## a-Si₂₁.₆Ti₉.₄Ba₈.₂O₄₁.₉N₁₈.₈
ML-r2SCAN+rVV10 results
remark: a learned potential made the glass
energy of formation: -2.6 eV atom⁻¹

## (001)-oriented SnThLi₄Te₅Br₂ surface (P2₁/m), from the bulk band edges
ML-r2SCAN+rVV10 results
ionisation energy: 5.5 eV

## TaAc₂O₆ (P2₁/c)
ML-r2SCAN results
ΔEf: -3.3 eV atom⁻¹

## Bi₂SeO₆ (C2/m)
ML-HSE06 results
high-frequency relative permittivity: 5.4

## AlAs(110) (F4̄3m) on Ba₃As₁₄(001) (P2₁/c)
ML-r2SCAN+rVV10 with HSE06 band edges results
valence band offset (AlAs relative to Ba₃As₁₄): 0.1 eV

## IrLi₂O₄ (P4̄)
ML-r2SCAN results
predicted electronic band gap: 0.5 eV

## Sm8GeP4N4F2 (P63mc)
ML-r2SCAN+rVV10 results
shear modulus: 58 GPa

## PtTe on CdTe(001)
ML-r2SCAN with HSE06 band edges results
remark: this method failed a lab check
barrier height ΦBn: 0.7 eV

## a-SiO₂/a-HfO₂ interface with Sc–C oxide interlayer (cation ratio 75:25)
ML-r2SCAN results
remark: a learned potential made the glass; this method failed a lab check; the HfO2 is largely crystalline
gate threshold voltage shift: -0.18 V

## (101)-oriented AlAcCd₂O₅ surface (I4/mcm)
ML-r2SCAN results
ionisation energy: 5.5 eV

## a-Ba-Bi-O (cation ratio Ba:Bi = 85:15)
ML-r2SCAN+rVV10 results
remark: a learned potential made the glass
modulus of elasticity: 36 GPa

## magnesium hydroxide (P2₁2₁2₁), neutral V_{Mg}, Mg-rich limit
ML-r2SCAN results
formation enthalpy: 9.2 eV

## Cd₄BSbP₂ (Amm2)
ML-r2SCAN+rVV10 results
ΔEf: 0.0 eV atom⁻¹

## Ga₀.₈₇₅Al₀.₁₂₅P/Al₀.₈₇₅In₀.₁₂₅P heterojunction (substrate: In₀.₂₅Al₀.₇₅P(001))
ML-HSE06 + SOC results
remark: this method failed a lab check
conduction band offset (In₀.₁₂₅Al₀.₈₇₅P relative to Al₀.₁₂₅Ga₀.₈₇₅P): -0.3 eV

## (112̄3)-oriented Hf₄C₂N surface (R3̄m)
ML-r2SCAN results
r2SCAN Ead(OOH): 1.3 eV

## Cu₉Mg₂Yb (P6₃/mmc)
ML-r2SCAN results
ΔEf: -0.1 eV atom⁻¹

## Ac2Al2HgTe4Se3 (Fd-3m), at 300 K
ML-r2SCAN results
isotopically pure lattice thermal conductivity: 0.6 W/m-K

## Sn4BiSb3 (Pm-3m), (211) surface
ML-r2SCAN+rVV10 results
vacuum work function: 4.3 eV

## ZnCuLa₂ (P4/mmm)
ML-r2SCAN results
bulk modulus B0: 52 GPa

## (102)-oriented titanium trisulfide surface (P2₁/m), from the bulk band edges
ML-r2SCAN+rVV10 results
ionisation energy: 5.4 eV

## crystalline TiZrN₂/HfSiO₄
ML-r2SCAN results
remark: a learned potential made the glass
work of separation W_sep without relaxation: 1.3 J/m^2

## ZnBaTe₂O₇ (Ama2), C_{O}
ML-HSE06 results
remark: further charges may be stable
(0/-1) thermodynamic transition level above the valence band edge: 2.8 eV

## IrCoEu₂O₆ (Fm3̄m), neutral V_{O}, O-rich limit
ML-r2SCAN results
formation enthalpy: 3.2 eV

## Sb(011̄2) contact to BiOCl monolayer
ML-r2SCAN+rVV10 with HSE06 band edges results
remark: this method failed a lab check
barrier height ΦBn: -0.2 eV